Values estimated by a neural network for known or invented materials (not first-principles results)

C8H8ClN3O2S (space group P-1); ML-r2SCAN with spin–orbit coupling; electronic band gap at the r2SCAN+SOC level: 3.30 eV